Surrogate-model predictions

HfO2 (space group Pca21), Cd on Hf's site next to interstitial O / ML-predicted HSE06 (remark: shallow levels aren't counted) / E_C − ε(0/-2) 4.54 eV